# Machine-learning estimates for possibly hypothetical materials (not simulated directly)

ML-r2SCAN run on Li2RuTeO6 (space group R3, no. 146) finished: m_h* = 4.1 m_0
ML-r2SCAN run on barium palladium oxide Ba2Pd3O8 (space group R-3m, no. 166) finished: m_h* = 2.51 m_0
ML-r²SCAN+rVV10 run on Sr4Mo2Se9S (space group P2/c) finished: m_h* = 1.06 m_0
ML-r²SCAN+U run on manganese rhodium tin sulfide MnRh2SnS6 (space group R-3, no. 148) finished: m_h* = 1.69 m_0